Surrogate-model predictions

Calculations on a cubic TaN (100)/Ta$_{4}$AlC$_{3}$ (0001) stack with estimated r²SCAN+rVV10 yield a work of separation of 3.8 J/m².

With estimated r²SCAN+rVV10, we obtain for a La$_{2}$Hf$_{2}$O$_{7}$ (110)/ZrSe$_{3}$ (001) stack a work of separation of 0.3 J/m².

With estimated r²SCAN+rVV10, we obtain for a Cs$_{2}$S (100)/ZnAl$_{2}$Se$_{4}$ (100) stack a work of separation of 0.3 J/m².

With estimated r²SCAN+rVV10, we obtain for a Pt$_{3}$Ge$_{2}$ (100)/Pt$_{2}$Si (101) stack a work of separation of 2.9 J/m².

Calculations on a Nb$_{3}$Sn (110)/Nb$_{5}$Ge$_{3}$ (110) stack with estimated r²SCAN+rVV10 yield a work of separation of 4.5 J/m².

With estimated r²SCAN+rVV10, we obtain for a CuAl (11-2)/Zr (0001) stack a work of separation of 3.4 J/m².

Calculations on a PrN (100)/MgTe$_{2}$O$_{5}$ (001) stack with estimated r²SCAN+rVV10 yield a work of separation of 0.8 J/m².

Calculations on Pnma BaCu2Se2(100) on P4/nmm BaZrN2(001) with estimated r²SCAN+rVV10 yield a work of separation of 1.6 J/m².

Calculations on P63/mmc Ti2InN(0001) on Pbcn Mo2C(101) with estimated r²SCAN+rVV10 yield a work of separation of 4.9 J/m².

With estimated r²SCAN+rVV10, we obtain for Fm-3m Ca(100) on F-43m BeSe(100) (remark: this method failed a lab check: work of separation) a work of separation of 1.3 J/m².

With estimated r²SCAN+rVV10, we obtain for I41md TaP(101) on P4/mbm Mo3B2(100) a work of separation of 4 J/m².

Calculations on a Pr (0001)/Ca$_{3}$GeO (121) stack with estimated r²SCAN+rVV10 (remark: this method failed a lab check: work of separation) yield a work of separation of 1.1 J/m².